ML estimates for real and hypothetical materials:

With ML-r2SCAN meta-GGA, we obtain for Be4KAs3 (space group P4/mmm) a ΔH_f of -0.4 eV/atom.